film of Hf3Lu on amorphous Al2O3 / ML-r2SCAN (remark: a learned potential made the glass) / unrelaxed work of separation: 3.9 J/m²
film of Cr3Ta on amorphous HfSiO4 / ML-r2SCAN (remark: a learned potential made the glass) / unrelaxed work of separation: 2.0 J/m²
As15Sb51S34 glass (at.%) / ML-r²SCAN+rVV10 (remark: a learned potential made the glass) / Young's modulus: 26 GPa
KSrPuV3Br12 [P3m1] / ML-r²SCAN+U+rVV10 (remark: without LO-TO splitting) / highest zone-center phonon frequency: 245 cm⁻¹
ordered Rb1.5Na0.5LiFeF6 [Pn-3m] / ML-r2SCAN / bulk modulus: 49 GPa
I4/mmm Sr4P2O(101) on I-42d AgInSe2(110) / ML-r²SCAN+rVV10 with HSE06 band edges / valence offset (film less substrate): 0.3 eV
TaFeO4 [Pmma], Fe vacancy hopping, ion charge: 3, path: the easiest / ML-r²SCAN on a learned potential's paths / migration barrier: 1.7 eV
Mn2SbF6 [C2/m], (110)-oriented surface / ML-r2SCAN / surface energy: 0.2 J/m²